{"formula": "Sc2ZnO4(001) slab", "sg": "C2/m", "case": "from the bulk band edges", "xc": "ML-r2SCAN", "ionization energy [eV]": 6.61}
{"formula": "Zr2Se5", "sg": "R3c", "xc": "ML-r2SCAN+rVV10", "formation energy [eV per atom]": -1.30}
{"formula": "a-Ti25.2Al5.8Mg5O64", "xc": "ML-r2SCAN+rVV10", "remark": "a learned potential made the glass", "formation energy [eV/atom]": -3.27}
{"formula": "Nd2Se4O11", "sg": "C2/c", "xc": "ML-r2SCAN", "hole mass [m_e]": 4.6}
{"formula": "In0.3125Al0.125Ga0.5625P0.6875Sb0.3125/Si1−xGex (x = 0.375), pseudomorphic on GaAs(001)", "xc": "ML-HSE06 with spin–orbit coupling", "remark": "this method failed a lab check", "electron barrier from the first layer into the second [eV]": -0.57}
{"formula": "amorphous B91La9 oxide", "xc": "ML-r2SCAN+rVV10", "remark": "a learned potential made the glass", "density [g/cm³]": 2.54}
{"formula": "a-HfSiO4/AlIr interface", "xc": "ML-r2SCAN", "remark": "a learned potential made the glass; this method failed a lab check", "effective work function [eV]": 4.32}
{"formula": "a-Hf18.3Ti6.8Zr5.1Sc3.7O66", "xc": "ML-r2SCAN", "remark": "a learned potential made the glass", "static dielectric constant": 21.7}